# Neural-network predictions for real and hypothetical materials (not calculations)

With ML-r2SCAN+U, we obtain for B2 Ba1 O5 Pt1 in P21/c a phonon contribution to the Helmholtz free energy (T = 50 K) of 95.3 meV atom⁻¹.
With ML-r2SCAN, we obtain for SrK2P4O12 in P4/nbm a phonon contribution to the Helmholtz free energy (T = 50 K) of 89.3 meV atom⁻¹.